Machine-learning estimates for materials that may not exist.

Formula  Space group  Case  Method  Remark  Result
B6CaO18Sr6Zr  R-3  one calcium and one strontium atom with their lattice sites swapped, charge: 0  ML-r²SCAN  -  ΔE for site exchange of a nearby atom pair 0.37 eV
CrFeO4  Cmmm  (111) surface plane, from the bulk band edges  ML-HSE  -  ionisation energy 7.61 eV
FeMn2N18Pr3W6  Pc  -  ML-r2SCANh  -  εs 30.0
TiAl(101)/FeSi-type CoSi(001) stack  -  -  ML-r2SCAN+rVV10  this method failed a lab check  ideal work of separation 3.69 J m-2
a-ZrO2/crystalline AgIr interface  -  -  ML-r²SCAN  a learned potential made the glass  work per unit area to separate the interface without relaxation 1.10 J m-2
LiZn2InS4  Pmn21  temperature: 300  ML-r²SCAN  -  r2SCAN-BTE orientationally averaged lattice thermal conductivity at 300 K in the isotopically pure limit 11.2 W/m·K
NaTcO4  I41/a  at 300 K  ML-r²SCAN  -  isotope-pure lattice thermal conductivity (LTC) 1.02 W/m·K
glassy W–As–Se (23 at.% W, 31 at.% As and 46 at.% Se)  -  -  ML-r²SCAN  a learned potential made the glass  DC dielectric constant 13.1